However they are worded, all statements below give machine-learned estimates of the named method's results, not calculations or measurements. Some random noise has been added.

If you need the relaxed interfacial work of separation for the Ir(111)/VN(001) (rock salt structure) boundary decorated with B at an areal density of 6.5 nm^-2 (remark: not checked against measurements), surrogate r2SCAN gives about 2.2 J/m^2.
The predicted relaxed separation work (lower of the values for leaving the impurity on the film or on the substrate) for the Co(0001)/TiN(110) (rock salt structure) interface with 4.8 atoms/nm² of N (remark: this method has passed no lab check, and failed one on pairs that react), using surrogate r²SCAN+rVV10, is about 2.5 J/m^2.
Property: binding energy of the complex (neutral pair from neutral constituents, positive if bound); system: the (Ge_Sn–Vac_Sn) defect complex in tetragonal stannous oxide; surrogate HSE06 value: about -0.05 eV.
As for the Ta0.6Si0.4O2.3/Si(001) interface with substitutional Sb (remark: an idealized interface; a learned potential made the glass), the dopant segregation energy (best interface site relative to the semiconductor interior, negative if the interface is preferred) with surrogate r2SCAN comes out at about -0.7 eV.
The value we adopt for the surrogate HSE06 E_bind for neutral pair from neutral constituents (positive = bound) of interstitial Co next to interstitial H in diamond cubic Si (Fd-3m) is 1.4 eV.
Entry for Al at a site normally held by Si at the buried interface of Ru-covered Si(111) (remark: an idealized interface): surrogate r2SCAN dopant segregation energy (best interface site relative to the semiconductor interior, negative if the interface is preferred) = -1.3 eV.
For the Bi_Si substitutional defect at the interface of SiGe(001) with an overlayer of ZrSi2 (remark: an idealized interface), the segregation energy (final minus initial energy as the dopant leaves the semiconductor interior for the best interface site) expected from surrogate r2SCAN is about -1.00 eV.
Next is Re(0001) on MoO2(-101) (tugarinovite structure) with an amount of C equivalent to 0.38 ML where the two meet (remark: not checked against measurements), where surrogate r2SCAN puts the interfacial work of separation (both surfaces relaxed, impurity retained by the one that binds it more strongly) at 1.53 J/m^2.
Result for a single Mn interstitial at the interface of SiGe(110) with an overlayer of Co (remark: an idealized interface), surrogate r2SCAN level, segregation energy per atom (most stable interface position minus a position inside the semiconductor): -2.5 eV.
